Properties predicted by machine learning for materials that may not exist.

- OsNbO4 [P21]: ML-r²SCAN largest phonon band gap 31 cm^-1
- trigonal Zr8In7Ni2Pd7Pt8 [P3m1]: ML-r²SCAN largest phonon band gap 7 cm^-1